Q: What does ML-r²SCAN+rVV10 give for SrAu2O4(110) grown on TiO2(112) (I41/amd) (remark: this method failed a lab check)?
A: The ideal work of separation is 1.51 J m-2.